Machine-learning estimates, not calculations

compound	symmetry	system	method	result
SiC	P63mc	K on the C site paired with a C vacancy in charge state +1, 4H	ML-predicted r2SCAN	migration barrier 4.81 eV
zinc-blende CdTe	-	-1 state of N_Te + V_Te complex	estimated HSE06	migration energy 1.91 eV
GaP	-	interstitial Ge atom in the +2 charge state, zinc-blende	ML-predicted r2SCAN	migration enthalpy 1.38 eV
wurtzite AlN	P63mc	C on the N site next to P replacing a N atom	ML-estimated HSE06	binding energy (attraction positive) for C_N(0) + P_N(0) → C_N–P_N(0) 0.54 eV